Predictions of a model fitted to DFT for real and hypothetical materials:

Crystal & Method & Remark & Estimated Tauc band gap [eV] \\
\hline
amorphous Bi67Al33 oxynitride with 59% N & ML-r2SCAN with HSE06's shift & a learned potential made the glass; this method failed a lab check & 2.24 \\
As$_{17}$Se$_{65}$Si$_{18}$ glass & ML-r2SCAN with HSE06's shift & a learned potential made the glass; this method failed a lab check & 1.90 \\